# Values estimated by a neural network for possibly hypothetical materials (not simulated directly)

[ML-r2SCAN with hybrid band edges] interface between a-Si0.8Zr0.2O2 and 4H-SiC (remark: a learned potential made the glass; this method failed a lab check): conduction-band offset ΔEc (Si0.8Zr0.2O2 minus 4H-SiC) = 2.4 eV
[ML-HSE06 hybrid DFT] GaVO4 [Cmcm], W on V's site (remark: further charges may be stable): E(+1/0) - E_VBM = 4.0 eV
[ML-r2SCAN+U] Ta2TiCoO8 [Immm, No. 71], neutral missing Ti atom, Ti-rich: defect formation enthalpy ΔHf = 13.1 eV
[ML-r2SCAN meta-GGA] SnAlTi4N2 [P-6m2, No. 187]: K0 = 161 GPa
[ML-r2SCAN meta-GGA] Hf5Si3S [P63/mcm, No. 193]: intraband plasma frequency = 2.9 eV
[ML-r2SCAN meta-GGA] ZrAgRhSc [F-43m, No. 216]: intraband plasma frequency = 4.8 eV
[ML-r2SCAN meta-GGA] PbSnO3 (lead metastannate) [Cmc21, No. 36], temperature: 300: isotopically pure average lattice thermal conductivity at room temperature (r2SCAN, BTE) = 3.2 W/m·K
[ML-HSE06 hybrid DFT] RhZnK8F14 [I-42d, No. 122]: predicted band-gap energy = 2.4 eV
[ML-r2SCAN+rVV10, averaged at 300 K] ScLa3Te6 [R-3, No. 148]: direction-averaged hole mass = 1.0 m_e
[ML-r2SCAN+U] Gd2VO8P [I-4m2, No. 119], at 300 K: isotopically pure κph = 8 W/m·K
[ML-r2SCAN+rVV10] Al4LiSb4Br(110) surface [Pmn21, No. 31]: surface formation energy = 0.6 J/m^2
[ML-r2SCAN meta-GGA] ZnMg2S3 [Pmmn, No. 59]: average electron effective mass = 0.3 m_e
[ML-r2SCAN+rVV10 with HSE06 band edges] orthorhombic Ca3AsN (110)/orthorhombic Ca2SnO4 (101) heterostructure: valence band offset ΔEv (positive if lower in Ca2SnO4) = 3.6 eV
[ML-r2SCAN meta-GGA] Hf2Cu on c-BN(001): interfacial energy = 2.3 J/m^2
[ML-r2SCAN meta-GGA] Cu3MgY3(130) surface [Cmcm, No. 63]: E_vac − EF = 3.4 eV
[ML-r2SCAN meta-GGA] YAs4Te2(11-22) surface [P-3m1, No. 164]: E_vac − EF = 4.8 eV